Output of a DFT surrogate for materials that may not exist (not first-principles results):

MgGaSbS (space group R3m, rhombohedral) | ML-r2SCAN+rVV10 | transverse sound velocity: 2.6 km/s